* monolayer WSSe (Se side down) on a Nb$_{2}$CS$_{2}$ electrode: ML-r2SCAN+rVV10 with HSE06 band edges (remark: this method failed a lab check) electron barrier 2.0 eV
* monolayer HfSe$_{2}$ on an AuAl$_{2}$(111) electrode: ML-r2SCAN+rVV10 with HSE06 band edges (remark: this method failed a lab check) electron barrier 0.2 eV
* monolayer PtS$_{2}$ on a PtTe electrode: ML-r2SCAN+rVV10 with HSE06 band edges (remark: this method failed a lab check) electron barrier 0.8 eV
* monolayer MoS$_{2}$ on a Re(0001) electrode: ML-r2SCAN+rVV10 with HSE06 band edges (remark: this method failed a lab check) electron barrier 0.6 eV
* monolayer ZrSe$_{3}$ on a Pd(110) electrode: ML-r2SCAN+rVV10 with HSE06 band edges (remark: this method failed a lab check) electron barrier 0.4 eV
* monolayer h-BN on a Pt$_{3}$Sn(111) electrode: ML-r2SCAN+rVV10 with HSE06 band edges (remark: this method failed a lab check) electron barrier 3.6 eV
* monolayer BiOCl on Pb(100): ML-r2SCAN+rVV10 with HSE06 band edges (remark: this method failed a lab check) electron barrier -0.3 eV
* monolayer SnSe$_{2}$ on a HfN(100) electrode: ML-r2SCAN+rVV10 with HSE06 band edges (remark: this method failed a lab check) electron barrier 0.0 eV
* monolayer SnO on a 1T-TaSe$_{2}$ electrode: ML-r2SCAN+rVV10 with HSE06 band edges (remark: this method failed a lab check) electron barrier 2.7 eV
* monolayer h-BN on a Bi(0001) electrode: ML-r2SCAN+rVV10 with HSE06 band edges (remark: this method failed a lab check) electron barrier 2.8 eV
* monolayer phosphorene on a Rh(111) electrode: ML-r2SCAN+rVV10 with HSE06 band edges (remark: this method failed a lab check) electron barrier 0.5 eV
* monolayer GaTe on a Sb(01-12) electrode: ML-r2SCAN+rVV10 with HSE06 band edges (remark: this method failed a lab check) electron barrier 0.6 eV
* monolayer ZrS$_{2}$ on a NbC(100) electrode: ML-r2SCAN+rVV10 with HSE06 band edges (remark: this method failed a lab check) electron barrier 0.3 eV
* monolayer HfS$_{2}$ on a ZrN(100) electrode: ML-r2SCAN+rVV10 with HSE06 band edges (remark: this method failed a lab check) electron barrier 0.2 eV
* monolayer GaSe on an As(01-12) electrode: ML-r2SCAN+rVV10 with HSE06 band edges (remark: this method failed a lab check) electron barrier 1.1 eV
* monolayer ZrS3 on Ir(100): ML-r2SCAN+rVV10 with HSE06 band edges (remark: this method failed a lab check) electron barrier 0.3 eV
* monolayer PdSe$_{2}$ on a Ti(0001) electrode: ML-r2SCAN+rVV10 with HSE06 band edges (remark: this method failed a lab check) electron barrier 1.2 eV
* monolayer WS$_{2}$ on a Cr(110) electrode: ML-r2SCAN+rVV10 with HSE06 band edges (remark: this method failed a lab check) electron barrier 0.8 eV
* monolayer phosphorene on an IrTe$_{2}$ electrode: ML-r2SCAN+rVV10 with HSE06 band edges (remark: this method failed a lab check) electron barrier 1.1 eV
* monolayer SnO on Td-WTe2: ML-r2SCAN+rVV10 with HSE06 band edges (remark: this method failed a lab check) electron barrier 2.5 eV
* monolayer phosphorene on In(001): ML-r2SCAN+rVV10 with HSE06 band edges (remark: this method failed a lab check) electron barrier 0.3 eV
* monolayer BiOBr on CuZn(110): ML-r2SCAN+rVV10 with HSE06 band edges (remark: this method failed a lab check) electron barrier -0.2 eV
* monolayer MoS$_{2}$ on a Nb(110) electrode: ML-r2SCAN+rVV10 with HSE06 band edges (remark: this method failed a lab check) electron barrier 0.8 eV
* monolayer WSe$_{2}$ on a Cu(111) electrode: ML-r2SCAN+rVV10 with HSE06 band edges (remark: this method failed a lab check) electron barrier 0.6 eV
* monolayer Bi$_{2}$Se$_{3}$ on a Cu(110) electrode: ML-r2SCAN+rVV10 with HSE06 band edges (remark: this method failed a lab check) electron barrier -0.8 eV
* monolayer PtTe$_{2}$ on an Au(100) electrode: ML-r2SCAN+rVV10 with HSE06 band edges (remark: this method failed a lab check) electron barrier 0.8 eV
* monolayer GeS on Cr(110): ML-r2SCAN+rVV10 with HSE06 band edges (remark: this method failed a lab check) electron barrier 1.2 eV
* monolayer BiOCl on a Mo(111) electrode: ML-r2SCAN+rVV10 with HSE06 band edges (remark: this method failed a lab check) electron barrier -0.6 eV
* monolayer phosphorene on a NiTe$_{2}$ electrode: ML-r2SCAN+rVV10 with HSE06 band edges (remark: this method failed a lab check) electron barrier 0.7 eV
* monolayer PtS$_{2}$ on a Bi(0001) electrode: ML-r2SCAN+rVV10 with HSE06 band edges (remark: this method failed a lab check) electron barrier 0.5 eV
* monolayer HfSe$_{2}$ on a NiSi$_{2}$(111) electrode: ML-r2SCAN+rVV10 with HSE06 band edges (remark: this method failed a lab check) electron barrier 0.3 eV
* monolayer ZrSe$_{2}$ on an Ag(111) electrode: ML-r2SCAN+rVV10 with HSE06 band edges (remark: this method failed a lab check) electron barrier 0.2 eV